Provenance: each value below was estimated by a machine-learned model emulating the named method, and none was calculated or measured. Some random noise has been added.

In this work, the binding energy (cost of moving the two defects far apart, all species neutral) for Cd occupying one Ge site paired with substitutional Ag at nearest-neighbour distance in germanium at the ML-estimated HSE06 level is 0.82 eV.
The minimum segregation energy (interface minus semiconductor interior, at the most favourable site) for an extra Sc atom between lattice sites sitting between the YSi film and the SiGe(110) surface (remark: an idealized interface), according to ML-estimated r2SCAN, is -1.53 eV.
For reference, the ML-estimated r2SCAN best-site segregation energy for an interface between V3Pt (relaxed from COD 1538794) and Si(111) containing a single Sb atom replacing Si (remark: an idealized interface) is about -0.5 eV.
The capture energy (drop in energy on adding one neutral interstitial to the neutral cluster) for the vacancy-centred Mg3V cluster in germanium with one Mn atom in an interstitial position attached, according to ML-estimated HSE06, is about 2.25 eV.
The predicted separation energy per unit area (after relaxation, impurity kept on the side that minimizes the energy) for an overlayer of Nb(110) on wurtzite-type GaN(10-10) with 12.2 atoms/nm² of O at the buried interface (remark: this method failed its lab check), using ML-estimated r2SCAN+rVV10, is 1.7 J/m².
Method: ML-estimated r2SCAN; property: best-site segregation energy (interface minus semiconductor interior); structure: the Cr_i defect at the buried interface of Ca5Ge3-covered SiGe(110) (remark: an idealized interface); value: about -1.0 eV.
The entry for Ti(0001) on NbO(110) (niobium monoxide structure) with Cl at 1/3 monolayer coverage trapped beneath the film (remark: not checked against measurements) records the ML-estimated r2SCAN relaxed film-substrate work of separation as about 2.3 J/m2.
The segregation energy (energy change on moving the dopant from inside the semiconductor to its most stable interface site) obtained with ML-estimated r2SCAN for the B-on-Ge substitution at an interface site in the Pd/Ge(001) stack (remark: an idealized interface) is -0.8 eV.
According to ML-estimated r2SCAN, the relaxed work of adhesion for Ca(001) on Ga2O3(100) (β-gallia structure) with Al at a coverage of 1/3 ML trapped beneath the film (remark: not checked against measurements) equals 1.75 J/m².
For the Ru(0001)/SrO(110) (rock salt structure) stack with 8.0 Cl atoms per square nanometre between the layers (remark: not checked against measurements), ML-estimated r2SCAN gives the separation energy per unit area (after relaxation, impurity kept on the side that minimizes the energy) as about 0.69 J/m2.
For reference, the ML-estimated HSE06 association energy (energy released on pairing, with all species neutral) for As on the O sublattice adjacent to interstitial B in InGaZnO4 (P2/m) is 1.5 eV.
